* orthorhombic Ba6SbSe4 (Cmcm): ML-r2SCAN+rVV10 elastic stiffness constant C11 62 GPa